Machine-learning estimates, not calculations

{"compound": "Pd3S(001) (Cmcm) grown on Sb2Te3(0001) (R-3m)", "method": "surrogate r2SCAN+rVV10", "remark": "this method failed a lab check: work of separation", "ideal work of separation [J/m^2]": 1.32}
{"compound": "Li(110) (Im-3m) grown on Hf(10-11) (P63/mmc)", "method": "surrogate r2SCAN+rVV10", "ideal work of separation [J/m^2]": 1.81}
{"compound": "P-62m CaAgP(10-10) on P42/ncm AuI(001)", "method": "surrogate r2SCAN+rVV10", "ideal work of separation [J/m^2]": 0.55}
{"compound": "VP(10-10) (P63/mmc) grown on PbTiO3(100) (Pm-3m)", "method": "surrogate r2SCAN+rVV10", "remark": "this method failed a lab check: work of separation", "ideal work of separation [J/m^2]": 0.88}
{"compound": "SrTl(100) (Pm-3m) grown on RbSmS2(11-20) (R-3m)", "method": "surrogate r2SCAN+rVV10", "remark": "this method failed a lab check: work of separation", "ideal work of separation [J/m^2]": 1.01}
{"compound": "In(001) (I4/mmm) grown on LiC(101) (Immm)", "method": "surrogate r2SCAN+rVV10", "remark": "this method failed a lab check: work of separation", "ideal work of separation [J/m^2]": 0.4}
{"compound": "TiB2(10-11) (P6/mmm) grown on TaS2(0001) (P63/mmc)", "method": "surrogate r2SCAN+rVV10", "ideal work of separation [J/m^2]": 1.64}
{"compound": "MgF2(110) (P42/mnm) grown on LuPO4(100) (I41/amd)", "method": "surrogate r2SCAN+rVV10", "ideal work of separation [J/m^2]": 0.61}
{"compound": "Ba2ZnN2(001) (I4/mmm) grown on ZnGa2O4(100) (Fd-3m)", "method": "surrogate r2SCAN+rVV10", "ideal work of separation [J/m^2]": 1.95}
{"compound": "TaRu(101) (P4/mmm) grown on CrO2(110) (P42/mnm)", "method": "surrogate r2SCAN+rVV10", "ideal work of separation [J/m^2]": 3.88}
{"compound": "HfN(100) (Fm-3m) grown on Pr2O3(110) (Ia-3)", "method": "surrogate r2SCAN+rVV10", "remark": "this method failed a lab check: work of separation", "ideal work of separation [J/m^2]": 1.66}
{"compound": "Ba2Nb5O9(001) (P4/mmm) grown on MnPt(001) (P4/mmm)", "method": "surrogate r2SCAN+rVV10", "ideal work of separation [J/m^2]": 2.55}
{"compound": "Co(100) (Fm-3m) grown on InTe(100) (Fm-3m)", "method": "surrogate r2SCAN+rVV10", "ideal work of separation [J/m^2]": 1.62}
{"compound": "Sr3GeO(100) (Pnma) grown on SrZrO3(110) (Pm-3m)", "method": "surrogate r2SCAN+rVV10", "ideal work of separation [J/m^2]": 0.76}
{"compound": "Pnma PdGe(111) on Pm-3m MgAg(110)", "method": "surrogate r2SCAN+rVV10", "ideal work of separation [J/m^2]": 2.19}
{"compound": "Pd3Te2(010) (Cmcm) grown on InS(100) (Pnnm)", "method": "surrogate r2SCAN+rVV10", "remark": "this method failed a lab check: work of separation", "ideal work of separation [J/m^2]": 0.68}